Surrogate-model predictions

ML-HSE06 predicts that an extra, interstitial iron atom beside lithium substituting for strontium in tetragonal SrTiO3 has a neutral-state association energy of 3.53 eV.

surrogate HSE06 gives interstitial Be beside Hf substituting for B in c-BN (remark: shallow levels aren't counted) a transition level above valence band (+3/+1) of 2.85 eV.

surrogate HSE06 gives platinum replacing a silicon atom beside fluorine on the silicon site in silicon (remark: shallow levels aren't counted) a 0/-1 level below the conduction band minimum of 0.46 eV.

surrogate HSE06 gives the Cd_Ge-Sn_Ge complex in tetragonal GeO2 (remark: shallow levels aren't counted) a charge transition level (+1/0) below the conduction band minimum of 3.55 eV.

surrogate HSE06 gives Ca on Hf's site next to Y on Hf's site in HfO2 in Pca21 a binding energy (positive if they attract) (Ca_Hf(0) + Y_Hf(+1) → Ca_Hf–Y_Hf(+1)) of 0.76 eV.

surrogate HSE06 gives substitutional Si on the C sublattice beside a N atom occupying a C site in C in Fd-3m (remark: shallow levels aren't counted) a +1/0 level relative to the VBM of 3.58 eV.

ML-HSE06 predicts that S on O's site next to Si on In's site in bixbyite In2O3 has a neutral complex dissociation energy of 0.58 eV.

estimated HSE06 predicts that the Ga_Te-Li_Zn pair in zinc-blende ZnTe (remark: shallow levels aren't counted) has an energy of the 0/-1 transition above the valence band top of 0.65 eV.

estimated HSE06 gives the Cu interstitial adjacent to a single Sn atom replacing Al in corundum (Al2O3) a E_B (neutral) of 3.14 eV.

estimated HSE06 predicts that the H_i defect as a nearest neighbour of the Ga-on-Si substitution in β-Si3N4 (remark: shallow levels aren't counted) has a 0/-2 charge-state transition energy above the VBM of 4.04 eV.

ML-predicted HSE06 gives the Mo_Ga-Na_Ga complex in monoclinic Ga2O3 (remark: shallow levels aren't counted) a +1/0 charge-state transition energy above the VBM of 1.85 eV.

ML-estimated HSE06 predicts that Al on Si's site next to interstitial C in α-quartz SiO2 in P3221 has a binding energy (Fermi level at the conduction band's bottom) of -1.15 eV.

ML-HSE06 predicts that diffusing In interstitials in the +3 charge state in Y3Al5O12 (garnet) has a long-range migration barrier of 1.11 eV.

ML-estimated HSE06 predicts that a nearest-neighbor pair of substitutional Zr on the Al sublattice and As replacing an Al atom in wurtzite AlN has a binding energy with the Fermi level at mid-gap of -0.15 eV.

surrogate r2SCAN predicts that interstitially diffusing Co carrying total charge 0 in Ge (diamond-cubic) has a migration energy of 0.12 eV.

surrogate HSE06 predicts that interstitial Co next to interstitial Fe in zinc-blende InP in F-43m has a neutral-state association energy of 0.27 eV.

ML-HSE06 gives a complex of the Cu interstitial and the O vacancy at nearest-neighbour separation in ZrSiO4 in I41/amd a fixed-charge binding energy for v_O(0) + Cu_i(-1) → v_O–Cu_i(-1) of 1.89 eV.

ML-HSE06 gives the interstitial Be atom [0] in MoS2 in P63/mmc (bulk 2H) a migration energy of 0.93 eV.

ML-predicted HSE06 gives a nearest-neighbor pair of a Mg_Ga substitution and an Ag_Ga substitution in ZB GaAs (remark: shallow levels aren't counted) a transition level above valence band (-2/-3) of 0.94 eV.

estimated HSE06 predicts that P on Zr's site next to Sc on Zr's site in m-ZrO2 has a charge-neutral pair binding energy of 4.15 eV.

ML-HSE06 gives the Nb_In substitutional defect in the first coordination shell of Nb occupying one Ga site in CuAu-I ordered InGaAs2 (an ordered alloy) a binding energy (positive if they attract) (between neutral defects) of 0.32 eV.

surrogate HSE06 gives Mg in place of one Zn atom paired with a C_i interstitial in wurtzite ZnO in P63mc an energy released by the reaction Mg_Zn(0) + C_i(+2) → Mg_Zn–C_i(+2) of 0.07 eV.

ML-estimated r2SCAN predicts that interstitially diffusing Mn [+2] in TiO2 (rutile) has a diffusion barrier of 0.93 eV.

ML-predicted HSE06 predicts that the Re_In-Sn_Ga complex in InGaZnO4 in P2/m (an ordered alloy) (remark: shallow levels aren't counted) has a +5/+4 level relative to the VBM of 0.88 eV.